Estimated by a model fitted to DFT

- rutile GeO2 (P42/mnm), nearest-neighbor pair of a K_Ge substitution and a Ga atom occupying a Ge site: estimated HSE06 reaction energy gain for Ga_Ge(0) + K_Ge(+2) → Ga_Ge–K_Ge(+2) 0.98 eV
- zinc-blende GaAs, Be_Ga-F_As pair: ML-HSE06 defect-pair binding energy for Be_Ga(-1) + F_As(0) → Be_Ga–F_As(-1) 0.52 eV
- wurtzite GaN (P63mc), nearest-neighbour pair of the Li_i defect and Hf on the Ga sublattice: ML-predicted HSE06 E_B (neutral) -0.39 eV
- α-Ge, Co at an interstitial site and an interstitial F atom side by side: surrogate HSE06 binding energy (positive if they attract) (Co_i(+1) + F_i(-1) → Co_i–F_i(0)) 0.52 eV
- polar orthorhombic HfO2, I atom occupying an O site paired with a N_i interstitial: ML-HSE06 pair binding energy (I_O(+1) + N_i(+3) → I_O–N_i(+4)) -0.04 eV
- diamond cubic Si, As at a site normally held by Si with an interstitial Cu atom as its nearest neighbour: ML-estimated HSE06 energy gain upon As_Si(+1) + Cu_i(+1) → As_Si–Cu_i(+2) -0.42 eV
- cubic BAs (F-43m), C_As-Te_As complex: surrogate HSE06 stabilization energy of the pair in C_As(-1) + Te_As(+1) → C_As–Te_As(0) 0.57 eV
- InGaZnO4 (P2/m), Be in place of one Zn atom paired with a Sc atom occupying a Ga site, an ordered alloy: ML-estimated HSE06 charge-conserving binding energy for Be_Zn(0) + Sc_Ga(0) → Be_Zn–Sc_Ga(0) 0.11 eV
- zinc-blende BN, nearest-neighbor pair of a Li_i interstitial and C at a N site: ML-predicted HSE06 binding energy for C_N(-1) + Li_i(+1) → C_N–Li_i(0) 1.26 eV
- wurtzite BeO, Be monovacancy adjacent to an extra Cu atom between lattice sites: estimated HSE06 binding energy (positive if they attract) (Fermi level at the valence band's top) 1.27 eV
- bulk 2H-WS2, C occupying one S site directly beside the Na interstitial: surrogate HSE06 fixed-charge binding energy (q = 0) 0.78 eV
- 4H-SiC (P63mc), 1NN complex of Ag substituting for C with the N_i defect: ML-predicted HSE06 binding energy associated with Ag_C(+1) + N_i(+1) → Ag_C–N_i(+2) 1.23 eV